Surrogate-model predictions

Task: estimate the surrogate r2SCAN result for Ti substituting Si and migrating via a Si vacancy with charge +1 in 3C-SiC.
Answer: hopping barrier for long-range diffusion 6.09 eV

Q: What does ML-HSE06 give for one N atom in place of a host O atom directly beside the Cr interstitial in monoclinic HfO2?
A: The pair binding energy (N_O(+2) + Cr_i(+3) → N_O–Cr_i(+5)) is -0.44 eV.

Task: estimate the estimated HSE06 result for the nearest-neighbour pair of a single W atom replacing Al and the Zr_Al substitutional defect in α-Al2O3 (remark: shallow levels aren't counted).
Answer: transition level for +1/0 relative to the VBM 5.43 eV

Task: estimate the estimated HSE06 result for a S atom occupying an O site next to a Zn_Zr substitution in monoclinic ZrO2 (P21/c) (remark: shallow levels aren't counted).
Answer: (0/-2) level measured from the valence band maximum 2.5 eV

Q: What does estimated HSE06 give for the Li_Ga substitutional defect directly beside Y substituting for Ga in alpha-GaN?
A: The energy released by the reaction Li_Ga(-1) + Y_Ga(0) → Li_Ga–Y_Ga(-1) is 0.24 eV.